Estimates, from a fitted model

Table. ML-estimated band gap [eV].
LuSc(CoO3)2 1.4
CsLaCdSe3 2.7
Ba2PtO4 1.7
SrFe2O2 1.2
CuO2NF3 3.4
Ba0.89Hg0.11Se 2.8
Nd3Mg0.5SiS6.8Se0.2 2.6
CsBaSnBr5 3.4
RbMn2SbO6 1.8
Cs2AgCl2I 3.7
RbCuHfS3 1.6
LuNi2O4 0.9
Ba2ZrTl2In2S8 2.4
SnI3 2.4
NaF0.6Cl0.4 8.8
Sn2Te4I2O17 3.2